At the ML-PBEsol level, a tetragonal Hf4CrZn3(0 0 1) slab (space group P4/mmm, no. 123) shows a surface energy per unit area of 1.92 J m⁻².

According to ML-r2SCAN+rVV10, V_Sb^{×} in rhombohedral Sb2Te2S (space group R-3m, no. 166) (Sb-rich) has an energy of formation of 1.14 eV.

At the ML-r2SCAN+rVV10 level, a monoclinic BiTeS(1 0 -1) slab (space group C2/m, no. 12) shows a work function Φ of 5.03 eV.

At the ML-RPBE level, a monoclinic Nb2PdTe6(0 1 0) slab (space group C2/m, no. 12) shows an Ead of N using RPBE of 1.24 eV.

At the ML-r2SCAN+rVV10 level, cubic AlP (110) on top of K2NiF4-type Ba2ZrS4 (001) (remark: this method failed a lab check) shows a work of separation per unit area of 0.63 J m⁻².

At the ML-r2SCAN+rVV10 level, Ca3GeS4 (space group Fmm2) shows an effective mass of a hole (m*h) of 0.44 m₀.

According to an ML model of a dielectric-dependent hybrid+SOC, β-Ga2O3/β-AlIn0.25Ga0.75O3 on β-Al0.5Ga1.5O3(001) (remark: this method failed a lab check) has a VBO (first layer − the second layer) of 0.11 eV.

According to ML-r2SCAN, a rhombohedral Lu3BiAg4Te6S2(10-17) slab (space group R-3m, no. 166) has a surface energy per unit area of 0.35 J m⁻².

At the ML-r2SCAN with HSE06's shift level, silicon boron aluminum zirconium oxide glass (B/(Si+B+Al+Zr) = 0.17, Al/(Si+B+Al+Zr) = 0.16, Zr/(Si+B+Al+Zr) = 0.15) (remark: a learned potential made the glass; this method failed a lab check) shows a predicted Tauc gap of 5.93 eV.

According to ML-r2SCAN+rVV10, orthorhombic ZnAlSbTe (space group Pmc21, no. 26) has an isotopically pure average lattice thermal conductivity at room temperature (r2SCAN, BTE) of 13.3 W/mK.

At the ML-r2SCAN+rVV10 level, KMnO2 (space group C2/m) (temperature: 300) shows an isotopically pure average lattice thermal conductivity at room temperature (r2SCAN, BTE) of 10.4 W/mK.

According to ML-HSE06, orthorhombic La2CrInGa2Fe2O12 (space group Pna21, no. 33) has an electronic part of the relative permittivity (εel) of 4.49.

According to ML-r2SCAN+rVV10 with HSE06 band edges, V_B in trigonal BO2 (space group P-31m, no. 162) (remark: further charges may be stable) has an ε(0/-) − Ev of 2.50 eV.

According to ML-r2SCAN+rVV10, monoclinic SnB2S4 (space group P21/c, no. 14) (temperature: 300) has an isotopically pure average lattice thermal conductivity at room temperature (r2SCAN, BTE) of 1.64 W/mK.

At the ML-HSE06 level, F_O in orthorhombic BaNb2O6 (space group Pbam, no. 55) (remark: further charges may be stable) shows an ε(+/0) − Ev of 3.73 eV.

According to ML-r2SCAN+rVV10, P-3m1 Tm2O2S(0001) on R-3c Ga2O3(0001) (remark: this method failed a lab check) has a work of separation per unit area of 1.35 J m⁻².

According to ML-r2SCANh, kuksite (Pb3Zn3TeO6(PO4)2) has a static k value of 19.6.

According to ML-HSE06, V_S in orthorhombic TlTaS3 (space group Pnma, no. 62) (remark: further charges may be stable) has an ε(+/0) − Ev of 1.10 eV.

According to ML-r2SCAN+rVV10 with HSE06 band edges, the tetragonal BaZrN2 (001)/monoclinic Te2O5 (001) heterojunction has a VBO (film − the substrate) of 2.31 eV.

At the ML-HSE06 level, SiTiON glass (19.3 at.% Si, 17.1 at.% Ti, 45.2 at.% O and 18.4 at.% N) (remark: a learned potential made the glass) shows a predicted bandgap with tail states of 2.98 eV.

According to ML-r2SCAN+rVV10, tetragonal Ga9As5O5 (space group P4/n, no. 85) has a predicted bandgap energy of 0.00 eV.

According to ML-HSE06, trigonal NaGa2TaN4 (space group P-3m1, no. 164) has a predicted bandgap energy of 1.51 eV.

According to ML-r2SCAN, rhombohedral AgMg2ZrO6 (space group R3, no. 146) has an effective mass of a hole (m*h) of 7.1 m₀.

According to ML-r2SCAN+rVV10, α-Tl (0001) on top of cubic GaAs (110) (remark: this method failed a lab check) has a work of separation per unit area of 0.67 J m⁻².

At the ML-r2SCAN level, the (2-14) surface of ScBe8In7P8S8 (space group P1) shows a surface energy per unit area of 0.68 J m⁻².

At the ML-HSE06+SOC level, In0.5625Ga0.4375As0.3125P0.6875/In0.1875Ga0.8125As0.3125P0.6875 on GaAs(110) (remark: this method failed a lab check) shows a CBO (second layer − the first layer) of 0.15 eV.

At the ML-r2SCAN level, a monoclinic Cd2ZrO4(2 0 1) slab (space group C2/m, no. 12) (from the bulk band edges) shows an ionization potential (IP) of 6.18 eV.

According to ML-r2SCAN+rVV10, monoclinic GaBiSe3 (space group P21/c, no. 14) (remark: without LO-TO splitting) has a highest optical phonon frequency at Γ of 271 cm⁻¹.

At the ML-r2SCAN level, a neutral Zn vacancy in ZnAl2H8 (space group P21/c) (Zn-rich) shows an energy of formation of 1.28 eV.

According to ML-PBEsol, trigonal BaLaIrO6 (space group P312, no. 149) has an E_f of -1.91 eV/atom.

At the ML-r2SCAN level, an orthorhombic PbIrO4(3 1 0) slab (space group Cmmm, no. 65) shows a surface energy per unit area of 0.92 J m⁻².

At the ML-r2SCAN level, a-HfO2 with a crystalline MoTiN2 overlayer, interfacial oxygen 2 nm⁻² (remark: a learned potential made the glass; this method failed a lab check) shows an effective work function (EWF) of 4.58 eV.